Estimates for ideal, clean interfaces

P63/mmc BaAgSb(10-12) on Immm RbO(011)
functional: ML-r2SCAN+rVV10
work of interfacial separation: 0.32 J/m^2

Fdd2 Y3Ge5(010)/P-1 HfZrO4(001) [baddeleyite (001)] stack
functional: ML-r2SCAN+rVV10
remark: this method failed a lab check: work of separation
work of interfacial separation: 1.32 J/m^2

P-421c Pd4S(110) on I4/mcm W2B(001)
functional: ML-r2SCAN+rVV10
work of interfacial separation: 4.81 J/m^2

P6_3/mmc Be(0001)/Pm-3m TaIr3(100) stack
functional: ML-r2SCAN+rVV10
work of interfacial separation: 5.23 J/m^2

Cmcm HfGe2(010) on P63/mmc C(0001)
functional: ML-r2SCAN+rVV10
work of interfacial separation: 0.62 J/m^2

P63/mmc Ta4AlC3(0001) on Pm-3m Ti3InN(100)
functional: ML-r2SCAN+rVV10
work of interfacial separation: 3.94 J/m^2

NaTaO3(010)–RuAl(110) interface
functional: ML-r2SCAN+rVV10
remark: this method failed a lab check: a work of adhesion's change between two substrates
work of separation (WoS): 0.79 J/m^2

LiCl(110)–Cu3Au(111) interface
functional: ML-r2SCAN+rVV10
remark: this method failed a lab check: a work of adhesion's change between two substrates
work of separation (WoS): 0.44 J/m^2

P6_3/mmc Nb2AlC(0001)/R-3m RbLuO2(10-14) stack
functional: ML-r2SCAN+rVV10
remark: this method failed a lab check: work of separation
work of interfacial separation: 0.95 J/m^2

Immm V3B4(001)/P-3m1 SrMg2As2(10-11) stack
functional: ML-r2SCAN+rVV10
remark: this method failed a lab check: work of separation
work of interfacial separation: 1.53 J/m^2

P21/c Co2Al9(101) on P6/mmm ZrB2(0001)
functional: ML-r2SCAN+rVV10
work of interfacial separation: 4.18 J/m^2

P-62m Pd2Si(10-10) on Fm-3m Rb2PbCl6(111)
functional: ML-r2SCAN+rVV10
remark: this method failed a lab check: work of separation
work of interfacial separation: 1.41 J/m^2

P6/mmm CoSn(10-10)/Fm-3m Cu(110) stack
functional: ML-r2SCAN+rVV10
work of interfacial separation: 2.64 J/m^2

P6_3/mcm Ti5Si3(0001)/Pnma CaH2(100) stack
functional: ML-r2SCAN+rVV10
remark: this method failed a lab check: work of separation
work of interfacial separation: 1.88 J/m^2

P-6m2 NbN(10-10) on Pa-3 MgSe2(100)
functional: ML-r2SCAN+rVV10
remark: this method failed a lab check: work of separation
work of interfacial separation: 0.53 J/m^2

Pnma PtSi(100)/Fm-3m Rh(100) stack
functional: ML-r2SCAN+rVV10
work of interfacial separation: 4.3 J/m^2